A fitted model's guesses (not calculations):

Cs6Al4V3Te12S3 (P4/m)
functional: ML-r2SCAN+rVV10
bulk modulus: 17.1 GPa

As4 Nd6 O20 Pb1 (P-1, No. 2)
functional: ML-HSE
remark: without LO-TO splitting
highest zone-center phonon: 889 cm-1

CsLa(BH4)4 (I41/a)
functional: ML-r²SCAN
hole mass: 7.6 m_e

non-crystalline Ta-Sc-Mg-O (cation ratio Ta:Sc:Mg = 78:13:9)
functional: ML-r2SCAN+rVV10
remark: a learned potential made the glass
Young's modulus: 99 GPa

C8H8Br2CoAs4 (P63/m, No. 176)
functional: ML-r2SCAN+rVV10
remark: without LO-TO splitting
highest zone-center phonon: 3046 cm-1

non-crystalline Si-La-Y-O (cation ratio Si:La:Y = 61:20:19)
functional: ML-r²SCAN
remark: a learned potential made the glass
estimated gap with tail states: 4.59 eV

R-3m LiRhO2(0001) on P42/mnm SnO2(100)
functional: ML-r2SCAN+rVV10 with HSE06 band edges
valence offset (film less substrate): 2.39 eV

ZnP2 (zinc diphosphide) (Pna21, No. 33)
functional: ML-r²SCAN
static dielectric constant: 10.0

N6 Sc7 Zr2 (P-31m, No. 162)
functional: ML-r2SCAN+rVV10
bulk modulus: 149 GPa

Al2 Se2 Te1 (I41md, No. 109), paired Al-on-Te and Te-on-Al antisites, charge: 0
functional: ML-r2SCAN+rVV10
energy to exchange two nearby atoms: 5.39 eV

two-layer Sb2SSe2
functional: ML-r2SCAN+rVV10
remark: this method failed a lab check
work of separation: 0.300 J/m²

CaRhZn4 (Pmma), (100) surface
functional: an ML model of the study of adsorption in HSE06+D4 (starting from r2SCAN's structures)
adsorption energy of H by HSE06+D4: -0.56 eV